README: all listed values are machine-learned estimates of what the stated method would give and should not be cited as calculations or measurements. Some random noise has been added.

The surrogate HSE06 result for the binding energy (drop in energy from two distant neutral defects to one neutral pair) of the Zn_B substitutional defect and a vacancy left by a missing As atom on neighbouring sites in BAs is about 2.6 eV.
The work of separation after relaxation for Sb(0001) on Ta2C(01-11) (anti-CdI2 structure) with F at a dose of 3.3e14 cm^-2 between them (remark: this method has passed no lab check, and failed one on pairs that react), according to surrogate r2SCAN+rVV10, is 0.8 J/m2.
As for the nearest-neighbour configuration of one F atom adsorbed on the sheet and the Bi-on-Se substitution in monolayer WSe2, the pair binding strength (energy by which the neutral pair lies below its separate neutral constituents) with surrogate HSE06 comes out at about 1.4 eV.
The interfacial segregation energy that surrogate r2SCAN assigns to the Be_Si substitutional defect at the interface of Si(111) with an overlayer of Cu (fcc) (remark: an idealized interface) is about -1.6 eV.
